Estimates for ideal, clean interfaces

Task: estimate the ML-r2SCAN+rVV10 result for tetragonal Ta2Si (101)/cubic Co (111).
Answer: interface separation energy 4.1 J m-2

Task: estimate the ML-r2SCAN+rVV10 result for tetragonal TaRu (101)/tetragonal FePt (001).
Answer: interface separation energy 5.1 J m-2

Q: What does ML-r2SCAN+rVV10 give for monoclinic MgGeO3 (110)/monoclinic Ba2ZnO3 (001)?
A: The interface separation energy is 1.3 J m-2.

Task: estimate the ML-r2SCAN+rVV10 result for P63/mcm Hf5Al3N(0001) on F-43m AlAs(111)A (remark: this method failed a lab check: work of separation).
Answer: interface separation energy 2.8 J m-2